Estimates for ideal, clean interfaces

We ran ML-predicted r2SCAN+rVV10 on tetragonal MgH2(110) covered by proustite Ag3AsS3(11-20) and found that its work of separation is 0.92 J m-2.

We ran ML-predicted r2SCAN+rVV10 on hexagonal Tm(10-10) covered by cubic TiIr3(100) and found that its work of separation is 4.83 J m-2.

When fcc Al(110) covered by cubic HfN(100) is calculated with ML-predicted r2SCAN+rVV10, the work of separation is 1.73 J m-2.

When rhombohedral Ca2PI(10-14) covered by CrB-type NiB(010) is calculated with ML-predicted r2SCAN+rVV10 (remark: this method failed a lab check: work of separation), the work of separation is 1 J m-2.